| Crystal | Symmetry | System | Method | Remark | Result |
|---|---|---|---|---|---|
| film of hexagonal NbN(101̄0) on cubic Ba₂MgWO₆(100) | - | - | ML-r2SCAN+rVV10 with HSE06 band edges | this method failed a lab check | n-type Schottky barrier 1.46 eV |
| AgTa₃O₈ (silver tantalum oxide) | #164 | - | ML-r2SCAN meta-GGA | - | hole mass 5.1 m0 |
| Ti-Zn compound Ti₅Zn₃ | #123 | (001) face | ML-r2SCAN meta-GGA | - | vacuum work function 4.03 eV |
| Pbcn FeAl3Si2(100) on C2/c Y2SiO5(11-1) | - | - | ML-r2SCAN+rVV10 with HSE06 band edges | this method failed a lab check | n-type Schottky barrier 1.66 eV |